Approximate values from a learned model for real and hypothetical materials

ML-r2SCAN+rVV10 with HSE06 band edges run on F-43m AlAs(110)/Pmc21 ScAlN2(010) [wurtzite (10-10)] heterointerface finished: valence-band offset (film minus the substrate) = 1.53 eV
ML-r2SCAN+rVV10 with HSE06 band edges run on Pnma GeSe(100)/P42/mnm ZnSb2O6(101) heterointerface finished: valence-band offset (film minus the substrate) = 2.78 eV
ML-r2SCAN+rVV10 with HSE06 band edges run on Pnma Sb2S3(100) on I4/mmm Ca4Sb2O(001) finished: valence-band offset (film minus the substrate) = -1.53 eV
ML-r2SCAN+rVV10 with HSE06 band edges run on R-3c CaCO3(0001)/F-43m LiZnP(110) heterointerface, lattice match 2 finished: valence-band offset (film minus the substrate) = -3.54 eV
ML-r2SCAN+rVV10 with HSE06 band edges run on Pm-3m PbTiO3(100)/P42/mnm SnO2(100) heterointerface finished: valence-band offset (film minus the substrate) = 1.51 eV
ML-r2SCAN+rVV10 with HSE06 band edges run on Cmcm CaPtO3(001)/Pm-3m Ca3PN(110) heterointerface finished: valence-band offset (film minus the substrate) = -1.70 eV
ML-r2SCAN+rVV10 with HSE06 band edges run on P4/nmm PbClF(001)/I41/a HfGeO4(001) heterointerface finished: valence-band offset (film minus the substrate) = 0.91 eV
ML-r2SCAN+rVV10 with HSE06 band edges run on I4/m Ba2CaWO6(110) on Fd-3m Ca2Ta2O7(110) finished: valence-band offset (film minus the substrate) = -1.03 eV
ML-r2SCAN+rVV10 with HSE06 band edges run on P4/nmm SrHBr(001)/P4/nmm PrSF(001) heterointerface (remark: 4f levels left out) finished: valence-band offset (film minus the substrate) = -0.25 eV
ML-r2SCAN+rVV10 with HSE06 band edges run on Fm-3m NaBr(110) on Fd-3m ZnCr2O4(110) finished: valence-band offset (film minus the substrate) = -1.00 eV
ML-r2SCAN+rVV10 with HSE06 band edges run on R-3c Ga2O3(01-12) on I4/mmm Ca4As2O(001) finished: valence-band offset (film minus the substrate) = -3.32 eV
ML-r2SCAN+rVV10 with HSE06 band edges run on P-3m1 ZrSe2(0001)/F-43m GaAs(110) heterointerface finished: valence-band offset (film minus the substrate) = -0.55 eV
ML-r2SCAN+rVV10 with HSE06 band edges run on P4/nmm LaCuOSe(102)/P63/mmc MoSe2(0001) heterointerface finished: valence-band offset (film minus the substrate) = 0.66 eV
ML-r2SCAN+rVV10 with HSE06 band edges run on F-43m ZnSe(110)/P-3m1 CaMg2N2(0001) heterointerface finished: valence-band offset (film minus the substrate) = -0.85 eV
ML-r2SCAN+rVV10 with HSE06 band edges run on Pnma Ca3AsN(100)/Fm-3m Li2Te(111) heterointerface finished: valence-band offset (film minus the substrate) = 1.74 eV
ML-r2SCAN+rVV10 with HSE06 band edges run on I-42d CdSnP2(101)/R-3 Zn2SiO4(11-20) heterointerface finished: valence-band offset (film minus the substrate) = 2.63 eV